Estimated by a model fitted to DFT

Fm-3m PbSe(100)/C2/m AlNbO<sub>4</sub>(110) by ML-r²SCAN+rVV10 -> interfacial work of separation 0.53 J/m2
P-6m2 WC(10-10)/I4/mmm XeF<sub>2</sub>(101) by ML-r²SCAN+rVV10 (remark: this method failed a lab check: work of separation) -> interfacial work of separation 0.51 J/m2
P4<sub>2</sub>/mnm Ti<sub>2</sub>N(110)/Im-3m Ta(110) by ML-r²SCAN+rVV10 -> interfacial work of separation 3.95 J/m2
P63/mmc Ti(10-11) on Fm-3m Au(111) by ML-r²SCAN+rVV10 -> interfacial work of separation 4.21 J/m2
Sn(100) in contact with orthorhombic perovskite-structured LaScO<sub>3</sub>(010) by ML-r²SCAN+rVV10 (remark: this method failed a lab check: a work of adhesion's change between two substrates) -> interfacial work of separation 1.12 J/m2
Fm-3m NiSi<sub>2</sub>(110)/Fm-3m ZrB<sub>12</sub>(110) by ML-r²SCAN+rVV10 -> interfacial work of separation 3.2 J/m2
Cmc2<sub>1</sub> BaMgF<sub>4</sub>(010)/Pnnm FeSe<sub>2</sub>(101) by ML-r²SCAN+rVV10 -> interfacial work of separation 0.3 J/m2
Pm-3m CoGa(110) on P-42m AgIn5Se8(001) by ML-r²SCAN+rVV10 (remark: this method failed a lab check: work of separation) -> interfacial work of separation 0.75 J/m2
I4/mmm Hf3Te2(001) on R-3c LaAlO3(01-12) by ML-r²SCAN+rVV10 (remark: this method failed a lab check: work of separation) -> interfacial work of separation 0.37 J/m2
R-3 Pd<sub>20</sub>Te<sub>7</sub>(11-20)/Fm-3m BaF<sub>2</sub>(111) by ML-r²SCAN+rVV10 (remark: this method failed a lab check: work of separation) -> interfacial work of separation 0.41 J/m2
Cu(111) in contact with X2 oxyorthosilicate-structured Y<sub>2</sub>SiO<sub>5</sub>(001) by ML-r²SCAN+rVV10 (remark: this method failed a lab check: a work of adhesion's change between two substrates) -> interfacial work of separation 0.9 J/m2
P4<sub>2</sub>/n Zr<sub>3</sub>Ge(100)/P4/nmm AgLaOS(001) by ML-r²SCAN+rVV10 (remark: this method failed a lab check: work of separation) -> interfacial work of separation 3.1 J/m2
P4<sub>1</sub>32 Ta<sub>3</sub>Al<sub>2</sub>C(110)/I4/mmm Pt<sub>2</sub>Si(100) by ML-r²SCAN+rVV10 -> interfacial work of separation 4.04 J/m2
Cmcm ScGe(111)/P6<sub>2</sub>22 NbSi<sub>2</sub>(0001) by ML-r²SCAN+rVV10 -> interfacial work of separation 2.58 J/m2
Fm-3m K2SnCl6(110) on Pmn21 AgCd2GaS4(100) by ML-r²SCAN+rVV10 -> interfacial work of separation 0.28 J/m2
I-42m Cu<sub>2</sub>CdSiTe<sub>4</sub>(001)/Cmcm SnSe(010) by ML-r²SCAN+rVV10 -> interfacial work of separation 0.48 J/m2
P63/mmc PdTe(10-11) on Cmc21 Cs2Se3(110) by ML-r²SCAN+rVV10 (remark: this method failed a lab check: work of separation) -> interfacial work of separation 0.55 J/m2
I4/mmm HfH<sub>2</sub>(101)/P6<sub>3</sub>/mmc Hf(10-11) by ML-r²SCAN+rVV10 -> interfacial work of separation 3.12 J/m2
Sb(0001) in contact with O-terminated delafossite-structured PdCoO<sub>2</sub>(0001) by ML-r²SCAN+rVV10 (remark: this method has passed no lab check, and failed one on pairs that react) -> interfacial work of separation 1.47 J/m2
Pm-3m PrCd(111) on Fm-3m Co2MnSi(110) by ML-r²SCAN+rVV10 -> interfacial work of separation 2.84 J/m2
P63/mmc ScTe(10-10) on C2/m AlNbO4(001) by ML-r²SCAN+rVV10 (remark: this method failed a lab check: work of separation) -> interfacial work of separation 0.22 J/m2
Pm-3m HfIr<sub>3</sub>(111)/Pm-3m LaSn<sub>3</sub>(100) by ML-r²SCAN+rVV10 -> interfacial work of separation 3.31 J/m2
C2/m TiO(001)/I-42d AgGaTe<sub>2</sub>(110) by ML-r²SCAN+rVV10 (remark: this method failed a lab check: work of separation) -> interfacial work of separation 1.62 J/m2
V(110) in contact with B-terminated aluminium diboride-structured VB<sub>2</sub>(0001) by ML-r²SCAN+rVV10 (remark: this method has passed no lab check, and failed one on pairs that react) -> interfacial work of separation 6.68 J/m2
Im-3m V(100)/Pnma PbCl<sub>2</sub>(100) by ML-r²SCAN+rVV10 (remark: this method failed a lab check: work of separation) -> interfacial work of separation 1.54 J/m2
R-3m Y<sub>2</sub>C(0001)/P3<sub>1</sub>21 IrGe<sub>4</sub>(0001) by ML-r²SCAN+rVV10 -> interfacial work of separation 3.22 J/m2
I4/mmm MoSi<sub>2</sub>(101)/P-42m AgIn<sub>5</sub>Se<sub>8</sub>(001) by ML-r²SCAN+rVV10 (remark: this method failed a lab check: work of separation) -> interfacial work of separation 0.71 J/m2
P6<sub>3</sub>/mcm Ta<sub>5</sub>N<sub>6</sub>(10-10)/Pm-3m CsPbF<sub>3</sub>(110) by ML-r²SCAN+rVV10 (remark: this method failed a lab check: work of separation) -> interfacial work of separation 1.52 J/m2
Pnma PtSi(100)/Fm-3m ErAs(100) by ML-r²SCAN+rVV10 -> interfacial work of separation 1.75 J/m2
Pnnm PtO<sub>2</sub>(010)/Fm-3m CaTe(100) by ML-r²SCAN+rVV10 -> interfacial work of separation 1.48 J/m2
Fm-3m Pt(110)/Immm V<sub>3</sub>B<sub>4</sub>(001) by ML-r²SCAN+rVV10 -> interfacial work of separation 5.28 J/m2
Rh(111) in contact with N-terminated TaN(0001) (tungsten carbide type) by ML-r²SCAN+rVV10 (remark: this method has passed no lab check, and failed one on pairs that react) -> interfacial work of separation 3.08 J/m2